Learned estimates of DFT results for materials that may not exist (not calculations)

1. Ca3Ta4TiRe4 (space group I-42m, no. 121): ML-r²SCAN root mean square (RMS) electron velocity on the Fermi surface 2.98 ×10⁵ m/s
2. Al4InAg5Te10 (space group P-1): ML-r2SCAN+rVV10 maximum phonon frequency 351 1/cm
3. Y3Hf3Ta4Ti2Nb6 (space group Pm, no. 6): ML-r²SCAN unscreened Drude ħω_p 3.17 eV
4. Bi8S3O (space group R-3m, no. 166): ML-r²SCAN ratio of absorption cross-section to particle volume for a small sphere suspended in water at wavelengths of 700 to 1350 nm 4.41 μm²/μm³
5. BaPt2B2 (space group I4/mmm, no. 139): ML-r²SCAN reflectivity (633 nm) 40.0 %
6. BaAg2SnTe4 (space group I222, no. 23): ML-GW (G0W0 from r2SCAN) estimated SOC-corrected minimum direct gap 0.66 eV
7. SrGa4O7 (space group Pmn2_1, no. 31): ML-r²SCAN highest infrared-active longitudinal optical mode frequency 818 1/cm
8. Na2TiWO6 (space group R3): ML-r²SCAN electron eff. mass (ab plane) 2.69 m0
9. S6RhAs2 (space group P-62m, no. 189): ML-r²SCAN bandwidth of hyperbolic dispersion 0.066 eV
10. C16F18N4Ca2O12V2 (space group P-1): ML-r2SCAN with spin–orbit coupling spin-splitting coefficient αVB 0.0000 eV Å
11. YTiNbMo4 (space group Ima2): ML-r²SCAN reflectivity (633 nm) 61.5 %
12. SrRuO3(010) [Pnma]/NdHg(110) [Pm-3m] junction: ML-r2SCAN+rVV10 contact potential 1.52 eV
13. Fe2SnSb6 (space group Pnnm, no. 58): ML-r2SCAN+rVV10 magnitude of the spin polarization at the Fermi level 0.2 %
14. ScAl3(111) [Pm-3m]/GeO2(101) [P4_2/mnm] junction: ML-r2SCAN+rVV10 interfacial dipole -1.20 eV
15. MoB2(10-14) [R-3m]/InP(111)A [F-43m] junction, lattice match 3: ML-r2SCAN+rVV10 shortest interatomic distance across the interface 2.03 angstrom
16. RbBa3Pt8 (space group R3m, no. 160): ML-r²SCAN mean atomic volume 21.0 Å^3/atom
17. Ag5La4Si4O16F (space group I-4), at 300 K: ML-r²SCAN phonon frequency at which cumulative κ_lat reaches 50% of the total 42.1 1/cm
18. Au2Ag3 (space group P-3m1, no. 164): ML-r²SCAN imaginary part of the interband dielectric function at 0.75 eV 21.5
19. La3Pd4Ga7 (space group C2/m, no. 12): ML-r²SCAN reflectivity (550 nm) 61.8 %
20. Tb6Co7B15F6 (space group Cmmm, no. 65): ML-r²SCAN (remark: 4f moments left out) saturation magnetic polarisation Js 0.008 T
21. Ag3Bi3MnS8 (space group R-3m, no. 166): ML-r2SCAN+rVV10 heat of formation with spin-orbit effects included -0.32 eV/atom
22. Ag16MgCr7SiB7O32 (space group P1, no. 1): ML-r²SCAN largest atomic magnetic moment 2.40 μB
23. Tl2Ra3O5Cl2 (space group I4/mmm, no. 139): ML-r²SCAN Poisson ratio (ν) 0.313
24. Dy3GaO6 (space group Cmc2_1, no. 36), T = 300 K: ML-r²SCAN median MFP of heat-carrying phonons 63 nm
25. Ag3Sb/Ge(110): ML-r2SCAN with HSE06 band edges (remark: this method failed a lab check) Schottky barrier height for holes -0.02 eV
26. SrPdCu (space group P-6m2, no. 187): ML-r²SCAN elastic tensor component C44 23.8 GPa
27. Nb5Ga3S (space group P63/mcm): ML-r²SCAN solar-weighted absorptance of an optically thick sample 42.3 %
28. CaAcCu3Se4 (space group Pmm2, no. 25): ML-r2SCAN+rVV10 estimated SOC-corrected band gap 1.11 eV
29. Ba5Al3Zn7InCu6 (space group C2/m, no. 12): ML-r²SCAN L* (CIELAB colour) 81.2
30. ZnRh4CuIn2 (space group P4/mmm, no. 123): ML-r²SCAN reflectivity (550 nm) 53.4 %
31. PbBi2Po2S2 (space group R-3m, no. 166): ML-HSE06 estimated Eg^dir 0.59 eV
32. RuAl(110) on WO2(100) (tugarinovite structure): ML-r2SCAN+rVV10 (remark: this method failed a lab check) equilibrium wetting angle θeq 101 °